ML estimates for real and hypothetical materials (not calculations)

Calculations on a film of crystalline Nb₃IrN₄ on a-ZrO₂, with 4.5 O/nm² at the interface with ML-r2SCAN (remark: a learned potential made the glass; this method failed a lab check) yield an effective workfunction Φ_eff of 4.71 eV.
Calculations on Sb(0001) on B2O3(01−11) (trigonal boria structure) with ML-r2SCAN+rVV10 (remark: this method failed a lab check) yield an ideal work of separation of 0.19 J m⁻².
With ML-r2SCAN, we obtain for a (201̄)-oriented surface of Sc₂Hf₂N₃ (C2/m, No. 12) a WF of 3.54 eV.
Calculations on non-crystalline 93SiO2–4.8Ta2O5–2.1P2O5 (mol%) with ML-r2SCAN with HSE06's shift (remark: a learned potential made the glass; this method failed a lab check) yield a predicted band gap energy by the Tauc method of 5.96 eV.